Estimates, from a fitted model

For each compound: ML-estimated band gap [eV]; ML-estimated static dielectric constant; ML-estimated energy of formation [eV per atom]; ML-estimated thermal conductivity [W/(m K)]; ML-estimated modulus of compression [GPa]
LiC5.88O0.12N4 = 3.3 4.0 0.21 6.2 13.7
Ho₂Te₂O₇ = 3.7 15 -2.47 1.8 88
orthorhombic NiPS₀.₇₅Te₀.₂₅ [Pbca] = 0.68 16 -0.42 11 98
Al₁.₉₉₅Ca₀.₀₀₅Se₃ = 3.1 9 -1.18 1.8 42.6
RbTaCuS₃ = 1.3 24 -1.13 0.9 36.9
NaNbS₁.₈Se₀.₂O₇ = 3.1 13 -1.94 1.7 30.8
BaVNO2 = 2.0 16 -2.32 2.5 62
Cs₁.₉Rb₀.₁VAgS₄ = 1.8 7.8 -1.06 0.69 18.1